Output of a DFT surrogate for materials that may not exist (not calculations)

ML-HSE06 with spin–orbit coupling run on Hg0.25Zn0.75S0.1875Se0.8125/Al0.9375Ga0.0625As0.375P0.625 heterojunction, coherently strained to (110)-oriented AlAs0.5P0.5 (remark: this method failed a lab check) finished: VBO (Hg0.25Zn0.75S0.1875Se0.8125 relative to Al0.9375Ga0.0625As0.375P0.625) = 0.09 eV
ML-HSE06 with spin–orbit coupling run on Zn0.375Cd0.625Se/MgTe on InP(001) (remark: this method failed a lab check) finished: VBO (Zn0.375Cd0.625Se relative to MgTe) = -0.42 eV
ML-HSE06 with spin–orbit coupling run on GaAsP (P content 62.5%)/ZnSe heterojunction, coherently strained to (110)-oriented GaP (remark: this method failed a lab check) finished: VBO (GaAs0.375P0.625 relative to ZnSe) = 0.54 eV
ML-HSE06 with spin–orbit coupling run on Si0.25Ge0.65625Sn0.09375/GaAsP (P content 37.5%) heterojunction, coherently strained to (110)-oriented Si0.71875Ge0.28125 (remark: this method failed a lab check) finished: VBO (Si0.25Ge0.65625Sn0.09375 relative to GaAs0.625P0.375) = 0.80 eV
ML-HSE06 with spin–orbit coupling run on HgMgSe (Hg content 12.5%)/In0.6875Al0.125Ga0.1875As0.1875P0.8125 heterojunction, coherently strained to (001)-oriented InP (remark: this method failed a lab check) finished: VBO (Hg0.125Mg0.875Se relative to In0.6875Al0.125Ga0.1875As0.1875P0.8125) = -1.05 eV
ML-HSE06 with spin–orbit coupling run on In0.4375Ga0.5625As/Al0.8125Ga0.1875As0.5625P0.4375 on InP(001) (remark: this method failed a lab check) finished: VBO (In0.4375Ga0.5625As relative to Al0.8125Ga0.1875As0.5625P0.4375) = 0.38 eV
ML-HSE06 with spin–orbit coupling run on SiGe (Ge content 40.625%)/Al0.5Ga0.5As0.375Sb0.625 heterojunction, coherently strained to (110)-oriented GaAs (remark: this method failed a lab check) finished: VBO (Si0.59375Ge0.40625 relative to Al0.5Ga0.5As0.375Sb0.625) = -0.40 eV
ML-HSE06 with spin–orbit coupling run on InAlP (In content 75%)/AlGaAs (Al content 68.75%) heterojunction, coherently strained to (001)-oriented GaAs (remark: this method failed a lab check) finished: VBO (In0.75Al0.25P relative to Al0.6875Ga0.3125As) = -0.15 eV
ML-HSE06 with spin–orbit coupling run on In0.5Al0.5P/Zn0.875Cd0.125Se on GaAs(110) (remark: this method failed a lab check) finished: VBO (In0.5Al0.5P relative to Zn0.875Cd0.125Se) = 0.18 eV
ML-HSE06 with spin–orbit coupling run on In0.3125Ga0.6875As0.75P0.25/Al0.4375Ga0.5625As0.75P0.25 heterojunction, coherently strained to (001)-oriented In0.5Al0.5P (remark: this method failed a lab check) finished: VBO (In0.3125Ga0.6875As0.75P0.25 relative to Al0.4375Ga0.5625As0.75P0.25) = 0.28 eV
ML-HSE06 with spin–orbit coupling run on GaAs/In0.125Al0.875As0.125P0.875 heterojunction, coherently strained to (110)-oriented GaAs (remark: this method failed a lab check) finished: VBO (GaAs relative to In0.125Al0.875As0.125P0.875) = 0.82 eV
ML-HSE06 with spin–orbit coupling run on ZnSTe (Te content 87.5%)/InAlAs (In content 43.75%) heterojunction, coherently strained to (110)-oriented ZnTe (remark: this method failed a lab check) finished: VBO (ZnS0.125Te0.875 relative to In0.4375Al0.5625As) = 0.00 eV
ML-HSE06 with spin–orbit coupling run on Zn0.5Cd0.5S/Al0.1875Ga0.8125As0.625P0.375 on GaAs(001) (remark: this method failed a lab check) finished: VBO (Zn0.5Cd0.5S relative to Al0.1875Ga0.8125As0.625P0.375) = -1.30 eV
ML-HSE06 with spin–orbit coupling run on Al0.125Ga0.875As0.5Sb0.5/InAlAs (In content 25%) heterojunction, coherently strained to (110)-oriented InP (remark: this method failed a lab check) finished: VBO (Al0.125Ga0.875As0.5Sb0.5 relative to In0.25Al0.75As) = 0.68 eV
ML-HSE06 with spin–orbit coupling run on ZnO/AlGaN (Al content 6.25%) heterojunction, coherently strained to (0001)-oriented GaN (remark: this method failed a lab check) finished: VBO (ZnO relative to Al0.0625Ga0.9375N) = 0.14 eV
ML-HSE06 with spin–orbit coupling run on AlGaSb (Al content 93.75%)/GaAsSb (Sb content 43.75%) heterojunction, coherently strained to (001)-oriented Al0.8125Ga0.1875Sb (remark: this method failed a lab check) finished: VBO (Al0.9375Ga0.0625Sb relative to GaAs0.5625Sb0.4375) = -0.37 eV
ML-HSE06 with spin–orbit coupling run on InAlN (In content 6.25%)/InGaN (In content 12.5%) heterojunction, coherently strained to (0001)-oriented GaN (remark: this method failed a lab check) finished: VBO (In0.0625Al0.9375N relative to In0.125Ga0.875N) = -0.70 eV
ML-HSE06 with spin–orbit coupling run on AlAsSb (Sb content 81.25%)/GaSb heterojunction, coherently strained to (001)-oriented Al0.1875Ga0.8125Sb (remark: this method failed a lab check) finished: VBO (AlAs0.1875Sb0.8125 relative to GaSb) = -0.53 eV
ML-HSE06 with spin–orbit coupling run on InGaP (In content 50%)/InAlP (In content 31.25%) heterojunction, coherently strained to (110)-oriented GaSb0.75P0.25 (remark: this method failed a lab check) finished: VBO (In0.5Ga0.5P relative to In0.3125Al0.6875P) = 0.26 eV
ML-HSE06 with spin–orbit coupling run on AlGaAs (Al content 87.5%)/In0.3125Al0.4375Ga0.25As0.625P0.375 heterojunction, coherently strained to (110)-oriented Ge (remark: this method failed a lab check) finished: VBO (Al0.875Ga0.125As relative to In0.3125Al0.4375Ga0.25As0.625P0.375) = -0.16 eV
ML-HSE06 with spin–orbit coupling run on ZnSe0.6875Te0.3125/Al0.6875Ga0.3125As0.875P0.125 on GaAs(001) (remark: this method failed a lab check) finished: VBO (ZnSe0.6875Te0.3125 relative to Al0.6875Ga0.3125As0.875P0.125) = 0.03 eV
ML-HSE06 with spin–orbit coupling run on In0.3125Ga0.6875As0.75P0.25/ZnMgSe (Zn content 68.75%) heterojunction, coherently strained to (001)-oriented GaAs (remark: this method failed a lab check) finished: VBO (In0.3125Ga0.6875As0.75P0.25 relative to Zn0.6875Mg0.3125Se) = 1.14 eV
ML-HSE06 with spin–orbit coupling run on InAs0.9375P0.0625/In0.625Al0.375As on InP(001) (remark: this method failed a lab check) finished: VBO (InAs0.9375P0.0625 relative to In0.625Al0.375As) = 0.28 eV
ML-HSE06 with spin–orbit coupling run on AlGaN (Al content 6.25%)/MgZnO (Mg content 25%) heterojunction, coherently strained to (0001)-oriented AlN (remark: this method failed a lab check) finished: VBO (Al0.0625Ga0.9375N relative to Mg0.25Zn0.75O) = 0.09 eV
ML-HSE06 with spin–orbit coupling run on In0.125Al0.1875Ga0.6875As0.5625P0.4375/HgMgSe (Hg content 25%) heterojunction, coherently strained to (001)-oriented InP (remark: this method failed a lab check) finished: VBO (In0.125Al0.1875Ga0.6875As0.5625P0.4375 relative to Hg0.25Mg0.75Se) = 1.05 eV
ML-HSE06 with spin–orbit coupling run on GaAs0.75P0.25/In0.25Ga0.75As0.6875P0.3125 on GaP(110) (remark: this method failed a lab check) finished: VBO (GaAs0.75P0.25 relative to In0.25Ga0.75As0.6875P0.3125) = -0.11 eV
ML-HSE06 with spin–orbit coupling run on InAs0.375P0.625/CdS0.8125Se0.1875 on In0.5Ga0.5Sb(001) (remark: this method failed a lab check) finished: VBO (InAs0.375P0.625 relative to CdS0.8125Se0.1875) = 0.79 eV
ML-HSE06 with spin–orbit coupling run on SiGe (Ge content 50%)/SiGe (Ge content 93.75%) heterojunction, coherently strained to (110)-oriented Si0.03125Ge0.96875 (remark: this method failed a lab check) finished: VBO (Si0.5Ge0.5 relative to Si0.0625Ge0.9375) = -0.28 eV
ML-HSE06 with spin–orbit coupling run on Ge/Al0.25Ga0.75As0.0625P0.9375 on Si(110) (remark: this method failed a lab check) finished: VBO (Ge relative to Al0.25Ga0.75As0.0625P0.9375) = 1.41 eV
ML-HSE06 with spin–orbit coupling run on GaAsSb (Sb content 87.5%)/InAs heterojunction, coherently strained to (001)-oriented GaSb (remark: this method failed a lab check) finished: VBO (GaAs0.125Sb0.875 relative to InAs) = 0.54 eV
ML-HSE06 with spin–orbit coupling run on AlP/In0.25Al0.1875Ga0.5625As0.125Sb0.875 heterojunction, coherently strained to (001)-oriented InP (remark: this method failed a lab check) finished: VBO (AlP relative to In0.25Al0.1875Ga0.5625As0.125Sb0.875) = -1.38 eV
ML-HSE06 with spin–orbit coupling run on In0.25Al0.125Ga0.625As/AlGaAs (Al content 25%) heterojunction, coherently strained to (001)-oriented InP (remark: this method failed a lab check) finished: VBO (In0.25Al0.125Ga0.625As relative to Al0.25Ga0.75As) = -0.02 eV